{"compound": "AlGaN2(000-1)–Ta5B6 interface", "method": "ML-r2SCAN with HSE06 band edges", "remark": "this method failed a lab check", "Ec − EF at the interface [eV]": 1.47}
{"compound": "PbMg2HfO6", "space_group": "#14", "method": "ML-r2SCAN", "incompressibility [GPa]": 152}
{"compound": "Ca4Fe(OH)10F9·2H2O", "space_group": "#1", "method": "ML-HSE06", "predicted bandgap [eV]": 3.98}
{"compound": "Ga6KB8O3", "space_group": "#164", "system": "(01-16) face", "method": "ML-r2SCAN", "E_vac − EF [eV]": 3.97}
{"compound": "KAlF4", "space_group": "P21/m", "method": "ML-r2SCAN", "predicted bandgap [eV]": 7.71}
{"compound": "Na3SbSe4", "space_group": "P-421c", "method": "ML-r2SCAN", "modulus of rigidity (G) [GPa]": 7.4}
{"compound": "two-layer ThNBr", "method": "ML-r2SCAN+rVV10", "remark": "this method failed a lab check", "work of separation [J/m^2]": 0.368}
{"compound": "Mn4Pd15Au", "space_group": "#22", "method": "ML-r2SCAN", "E_f [eV/atom]": -0.29}
{"compound": "Y2Al3Co5H10O20", "space_group": "C2/c", "method": "ML-r2SCAN+rVV10", "hole effective mass mp* [m₀]": 9.7}
{"compound": "KWSbO6", "space_group": "#46", "system": "temperature: 300", "method": "ML-r2SCAN", "isotopically pure average lattice thermal conductivity at 300 K (r2SCAN, BTE) [W m-1 K-1]": 2.03}
{"compound": "ZrVRu2", "space_group": "#123", "system": "(112) face", "method": "ML-r2SCAN", "E_vac − EF [eV]": 3.85}
{"compound": "a-ZrO2 with a Ni3Hf overlayer", "method": "ML-r2SCAN", "remark": "a learned potential made the glass", "W_sep (unrelaxed) [J/m^2]": 2.85}
{"compound": "Ga2AsSb(001)–TiN interface", "method": "ML-r2SCAN", "interface energy per unit area [J/m^2]": 1.68}
{"compound": "ZrTl21I9Br14", "space_group": "#1", "method": "ML-r2SCAN", "electronic part of the relative permittivity at the r²SCAN level": 5.30}
{"compound": "CuSbP2Te6", "space_group": "Pmm2", "method": "ML-r2SCAN", "electronic part of the relative permittivity at the r²SCAN level": 17.6}
{"compound": "PtS", "space_group": "#84", "system": "interstitial H atom", "method": "ML-DD-RSH-CAM", "remark": "further charges may be stable", "(+/0) CTL above the VBM [eV]": 1.18}
{"compound": "CuCoVO4", "space_group": "Cmcm", "method": "ML-r2SCAN+U", "hole effective mass mp* [m₀]": 3.8}
{"compound": "CaMgGa2WO8", "space_group": "#14", "method": "ML-r2SCANh", "E_f [eV/atom]": -2.52}
{"compound": "1L Bi2Te3/Nb(110)", "method": "ML-r2SCAN+rVV10 with HSE06 band edges", "remark": "this method failed a lab check", "Ec − EF at the interface [eV]": -0.62}
{"compound": "LaGaO3(100) covered by TiAl(101)", "method": "ML-r2SCAN+rVV10 with HSE06 band edges", "Ec − EF at the interface [eV]": 1.35}
{"compound": "Re3Y2Ir", "space_group": "#51", "method": "ML-r2SCAN", "predicted bandgap [eV]": 0.00}
{"compound": "CBrNO", "space_group": "#9", "method": "ML-r2SCAN+rVV10", "modulus of rigidity (G) [GPa]": 5.2}
{"compound": "GeP2S6", "space_group": "#146", "system": "Al substituting for Ge", "method": "an ML model of the study of a defect (r2SCAN, against HSE06's band edges, with one trapped carrier's self-interaction removed)", "remark": "further charges may be stable", "defect formation energy (DFE) with EF at the center of the band gap, under defect-favoring growth conditions [eV]": 0.29}
{"compound": "SrCa2Y6O12", "space_group": "P-1", "method": "ML-r2SCAN", "electronic part of the relative permittivity at the r²SCAN level": 3.73}